ML-r2SCAN predicts that Zr<sub>3</sub>NbC<sub>2</sub>N<sub>2</sub> (R-3m) has a shear modulus of 180 GPa.
ML-HSE06 with spin–orbit coupling gives the AlSb<sub>0.125</sub>As<sub>0.875</sub>/AlAs interface on a (001) InP substrate (remark: this method failed a lab check) an electron barrier from the first layer into the second of -0.03 eV.
an ML model of a dielectric-dependent hybrid with spin–orbit coupling gives the β-Al<sub>1.5</sub>In<sub>0.5</sub>O<sub>3</sub>/β-Al<sub>1.25</sub>In<sub>0.5</sub>Ga<sub>0.25</sub>O<sub>3</sub> interface on a (001) β-Al<sub>0.5</sub>Ga<sub>1.5</sub>O<sub>3</sub> substrate (remark: this method failed a lab check) a hole barrier from the first layer into the second of -0.16 eV.
ML-r2SCAN predicts that ScGa7N8 (Cm) has an electronic permittivity by r2SCAN of 5.59.
ML-r2SCAN predicts that glassy In–Mg–Ga–O (23.1 at.% In, 13.7 at.% Mg, 6 at.% Ga and 57.3 at.% O) (remark: a learned potential made the glass) has a static dielectric constant of 13.7.
ML-r2SCAN+rVV10 gives the (001) surface plane of calcium indium phosphide (Ca<sub>3</sub>In<sub>2</sub>P<sub>4</sub>) (C2/c) (from the bulk band edges) an ionization energy of 3.81 eV.
ML-r2SCAN gives the (100) surface of Co2Cu8Pd3 (Cmcm) a surface energy of 1.71 J/m2.
ML-r2SCAN predicts that intermetallic TiFeRhCo (Amm2) has a plasma frequency of 3.75 eV.
ML-r2SCAN predicts that intermetallic YPd<sub>2</sub>Zn (P6<sub>3</sub>/mmc) has a phonon-limited resistivity at 300 K of 15.7 μΩ cm.
ML-r2SCANh gives ZnTeO<sub>4</sub> (Pnc2) an estimated band gap of 2.36 eV.
ML-r2SCAN+rVV10 with HSE06 band edges gives CuPd(110) bonded to corundum-type Al<sub>2</sub>O<sub>3</sub>(01−12) an electron barrier of 4.45 eV.
ML-r2SCAN gives strontium calcium nickel nitride (SrCaNiN<sub>2</sub>) (Pnma) a hole mass of 2.95 m_e.
ML-r2SCAN+D3 predicts that glassy GeSiSe (atomic ratio Ge:Si:Se = 20:14:66) (remark: a learned potential made the glass) has an estimated gap without tail states of 1.83 eV.
ML-r2SCAN gives lead calcium cobalt oxide (PbCaCo<sub>2</sub>O<sub>6</sub>) (I4mm) a formation energy of -1.54 eV/atom.
ML-HSE06 with spin–orbit coupling gives the GaSb<sub>0.625</sub>As<sub>0.375</sub>/In<sub>0.1875</sub>Al<sub>0.1875</sub>Ga<sub>0.625</sub>As interface on a (001) AlAs<sub>0.6875</sub>Sb<sub>0.3125</sub> substrate (remark: this method failed a lab check) an electron barrier from the first layer into the second of -0.25 eV.
ML-r2SCAN predicts that barium scandium molybdenum oxide (Ba<sub>3</sub>Sc<sub>2</sub>MoO<sub>9</sub>) (C2/c) has a mean electron effective mass of 1.45 m_e.